Ag₅Ni [Amm2, orthorhombic]; ML-r²SCAN; shear modulus 32.2 GPa
Sn₅SeS₄ [Pnma, orthorhombic]; ML-r²SCAN; shear modulus 16.0 GPa